Estimates, from a fitted model

compound | ML-estimated electrical resistivity [μΩ cm]
SrNiN = 47.4
Si0.91W0.09 = 60
CeZn0.09PtIn3.91 = 38.9
Cr0.82Ni0.18Ge = 160
CsCo2P2 = 62
FeCo3Zn2 [#164] = 23.8
GdGaRh3 = 78
Sm4Bi2O = 235
ErMgGe = 74
AlV2As2 = 206
Co5Mg = 18.1
HgRu2P2 = 60
TmCu4Ge = 37.5
HfNiSb = 93
LaVSn5Pd = 110
Mo2InC = 37.8